Compound; Space group; Case; Functional; Remark; Result
orthorhombic Ba4Mg2SiSnO10; Cmc2_1, no. 36; -; ML-r2SCAN meta-GGA; -; estimated band gap 3.5 eV
GaYO3 deposited on GaN; -; -; ML-r²SCAN with hybrid band edges; "a learned potential made the glass; this method failed a lab check"; conduction band discontinuity (insulator minus the semiconductor) 1.0 eV
melt-quenched amorphous Mg0.45Sc0.24Si0.22Al0.09O1.385; -; -; ML-r2SCAN meta-GGA; a learned potential made the glass; formation energy -3.1 eV atom⁻¹
Pb3O4(100) (Pbam) with a Ni2In3(01-11) (P-3m1) overlayer; -; -; ML-r²SCAN+rVV10; this method failed a lab check; work of separation W_sep 1.2 J m⁻²
face-centered cubic Ho; -; tin dissolved at low concentration; ML-r2SCAN meta-GGA; -; dissolution energy from the elemental solute -1.7 eV
orthorhombic Al2CuRh; Cmme, no. 67; -; ML-r²SCAN+rVV10; -; bulk elastic modulus 181 GPa
orthorhombic SiSn3Pt4Se2S2; Pmmm, no. 47; -; ML-HSE06 hybrid DFT; -; estimated band gap 0.0 eV
amorphous Ni88Si12 oxide; -; -; ML-r²SCAN+rVV10; a learned potential made the glass; Young's modulus (Y) 100 GPa
monoclinic WCoMg2O6; P2_1/c, no. 14; at 300 kelvin; ML-r²SCAN+U; -; isotope-pure lattice thermal conductivity (LTC) 4 W m-1 K-1
cubic InP; F-43m, no. 216; neutral vacancy on the P sublattice, P-rich conditions; ML-r2SCAN meta-GGA; -; formation enthalpy 3.1 eV
orthorhombic TaReBa4O8(021); Cmmm, no. 65; from the bulk band edges; ML-HSE06 hybrid DFT; -; ionization potential (IP) 2.1 eV
ZrO2(110) (Fm-3m) grown on CuAlSe2(110) (I-42d); -; -; ML-r²SCAN+rVV10 with HSE06 band edges; -; valence band discontinuity ΔE_v (positive if higher in the film) -3.1 eV